{"compound": "triclinic Gd₂Ge₂O₇", "space_group": "P1", "method": "ML-DFT-r2SCAN", "atomisation energy per atom [eV atom⁻¹]": 6.03}
{"compound": "Pt2CuGe", "space_group": "Fmmm", "method": "ML-DFT-r2SCAN", "atomisation energy per atom [eV atom⁻¹]": 5.06}
{"compound": "triclinic LiWO₄", "space_group": "P1̄", "method": "ML-DFT-r2SCAN", "atomisation energy per atom [eV atom⁻¹]": 5.69}
{"compound": "CoSbO4Br", "space_group": "P4/n", "method": "ML-r²SCAN+rVV10", "atomisation energy per atom [eV atom⁻¹]": 4.06}
{"compound": "orthorhombic Pd₅AuAs₂", "space_group": "Immm", "method": "ML-DFT-r2SCAN", "atomisation energy per atom [eV atom⁻¹]": 3.97}
{"compound": "Rh5C", "space_group": "P2/m", "method": "ML-DFT-r2SCAN", "atomisation energy per atom [eV atom⁻¹]": 5.72}
{"compound": "cubic MgTa₂TiGaCu", "space_group": "F4̄3m", "method": "ML-DFT-r2SCAN", "atomisation energy per atom [eV atom⁻¹]": 4.88}
{"compound": "tetragonal Ti₃Zn₁₂Bi₄Sb₃C", "space_group": "P4mm", "method": "ML-DFT-r2SCAN", "atomisation energy per atom [eV atom⁻¹]": 2.54}
{"compound": "Sr4Cu4AgPd", "space_group": "P-1", "method": "ML-DFT-r2SCAN", "atomisation energy per atom [eV atom⁻¹]": 3.14}
{"compound": "C8H11Cl2RuScSe", "space_group": "P-1", "method": "ML-r²SCAN+rVV10", "atomisation energy per atom [eV atom⁻¹]": 4.63}
{"compound": "Rh2Pr2SbAs", "space_group": "Cmmm", "method": "ML-DFT-r2SCAN", "atomisation energy per atom [eV atom⁻¹]": 5.19}
{"compound": "orthorhombic Ra₂Gd₂TaW₂O₁₄", "space_group": "Pnma", "method": "ML-DFT-r2SCAN", "atomisation energy per atom [eV atom⁻¹]": 6.58}